Estimates for ideal, clean interfaces

TaN(11-20) [P-6m2] on a ScAl3(111) substrate / surrogate r²SCAN+rVV10 / ideal work of separation (W_sep) 3.44 J m⁻²
SiS2(010) on a ZnSe(110) substrate / surrogate r²SCAN+rVV10 / ideal work of separation (W_sep) 0.2 J m⁻²